Estimates for ideal, clean interfaces

Task: estimate the estimated r2SCAN+rVV10 result for a hexagonal NbAu$_2$ (11$\bar{2}$0)/bct In (001) junction.
Answer: interfacial work of separation 2.36 J/m²